Within ML-r²SCAN+rVV10, ErSbTe<sub>3</sub> [No. 10] is found to have an isochoric specific heat at 298 K of 0.181 J/(g K). C<sub>2</sub>H<sub>8</sub>Br<sub>3</sub>FeNS [No. 2] was studied in ML-r²SCAN+rVV10, where its isochoric specific heat at 298 K equals 0.544 J/(g K). MgMn4O8 [C2/m] was studied in ML-r²SCAN+U, where its isochoric specific heat at 298 K equals 0.625 J/(g K). Sr<sub>2</sub>MgIrS<sub>6</sub> [No. 15] was studied in ML-r²SCAN, where its isochoric specific heat at 298 K equals 0.391 J/(g K). Within ML-r²SCAN+rVV10, BaSr<sub>2</sub>CaS<sub>4</sub> [No. 10] is found to have an isochoric specific heat at 298 K of 0.393 J/(g K). PdSi<sub>2</sub> [No. 225] was studied in ML-r²SCAN, where its isochoric specific heat at 298 K equals 0.408 J/(g K). Within ML-r²SCAN+rVV10, NaYCd<sub>2</sub>Te<sub>4</sub> [No. 164] is found to have an isochoric specific heat at 298 K of 0.229 J/(g K). Within ML-r²SCAN+rVV10, NaAgGa<sub>2</sub>S<sub>4</sub> [No. 82] is found to have an isochoric specific heat at 298 K of 0.454 J/(g K). HNaO2 [P4/nmm] was studied in ML-r²SCAN, where its isochoric specific heat at 298 K equals 1.19 J/(g K). Sr<sub>6</sub>Hf<sub>3</sub>Cu<sub>2</sub>Os<sub>3</sub>O<sub>22</sub> [No. 4] was studied in ML-r²SCAN+U, where its isochoric specific heat at 298 K equals 0.343 J/(g K). La3Si6N11 [P4bm] was studied in ML-r²SCAN, where its isochoric specific heat at 298 K equals 0.427 J/(g K). PrAuSe<sub>2</sub> [No. 14] was studied in ML-r²SCAN, where its isochoric specific heat at 298 K equals 0.196 J/(g K). ZnCoF6 [P-31c] was studied in ML-r²SCAN+U, where its isochoric specific heat at 298 K equals 0.671 J/(g K). PrTeI [No. 129] was studied in ML-r²SCAN+rVV10, where its isochoric specific heat at 298 K equals 0.185 J/(g K). Within ML-r²SCAN+rVV10, ScLa2CrP5 [I4/mcm] is found to have an isochoric specific heat at 298 K of 0.382 J/(g K). Within ML-r²SCAN, SeRh<sub>3</sub> [No. 194] is found to have an isochoric specific heat at 298 K of 0.246 J/(g K). NiGeSbO<sub>6</sub> [No. 163] was studied in ML-r²SCAN+U, where its isochoric specific heat at 298 K equals 0.467 J/(g K). Within ML-r²SCAN+U, ZnCrP<sub>2</sub>O<sub>7</sub> [No. 14] is found to have an isochoric specific heat at 298 K of 0.616 J/(g K). NaLaSi<sub>2</sub>O<sub>6</sub> [No. 15] was studied in ML-r²SCAN, where its isochoric specific heat at 298 K equals 0.557 J/(g K). Sm<sub>6</sub>Sc<sub>2</sub>In<sub>17</sub>Bi<sub>3</sub>O<sub>45</sub> [No. 26] was studied in ML-r²SCAN, where its isochoric specific heat at 298 K equals 0.341 J/(g K). LiMg<sub>2</sub>AlS<sub>4</sub> [No. 121] was studied in ML-r²SCAN+rVV10, where its isochoric specific heat at 298 K equals 0.806 J/(g K). Within ML-r²SCAN, Y<sub>4</sub>CBi<sub>2</sub> [No. 139] is found to have an isochoric specific heat at 298 K of 0.209 J/(g K). Within ML-r²SCAN+rVV10, AlK2RbAs2 [Ibam, #72] is found to have an isochoric specific heat at 298 K of 0.420 J/(g K). Within ML-r²SCAN+U, CoIn<sub>2</sub>SnO<sub>6</sub> [No. 146] is found to have an isochoric specific heat at 298 K of 0.390 J/(g K).